Predictions of a model fitted to DFT for real and hypothetical materials (not calculations).

We ran ML-r2SCAN on V4ZnLa (P6/mmm) and found that its colour CIELAB (L*) is 81.

We ran ML-r2SCAN+rVV10 on Pb2KRbSb2 (P3m1) and found that its distance to the next valence band is 0.49 eV.

We ran ML-r2SCAN+rVV10 shifted to the HSE06 gap on BiGeS4 (C2/c) and found that its refractive index at long wavelengths is 2.7.

We ran ML-r2SCAN on InPtZr (Cmcm) and found that its lowest plasma frequency is 1.9 eV.